Approximate values from a learned model for possibly hypothetical materials (not simulated directly)

With ML-DFT (r2SCAN), we obtain for the Ca₂RhTaO₆ (001) surface [P2₁/c] (from the bulk band edges) a conduction band minimum below the vacuum level of 2.6 eV.